Formula	Space group	Theory	Solar absorptance α_s (opaque) [%]
TiAu₄Zn₅	#123	ML-r2SCAN	29.0
InPd₂Te	#123	ML-r2SCAN	41.0
Zr₂₀V₃SnBi₁₁P₄	#38	ML-r2SCAN	45.9
Zr₆MgTe₂	#189	ML-r2SCAN	42.9
LaMg₉Ag₂	#141	ML-r2SCAN	27.1
Hf3Zn2As	Cmmm	ML-r2SCAN	45.8
Sc₁₀Cu₂Pd₇Rh	#194	ML-r2SCAN	39.5
YCI	#12	ML-r2SCAN+rVV10	61.1